{"compound": "lanthanum diselenide (LaSe2)", "space_group": "C2/c", "method": "ML-r2SCAN+rVV10 and r2SCAN", "frequency of the most intense IR-active phonon [cm⁻¹]": 124}
{"compound": "NaNd2CuS4", "space_group": "Cmm2", "method": "ML-r2SCAN", "frequency of the most intense IR-active phonon [cm⁻¹]": 179}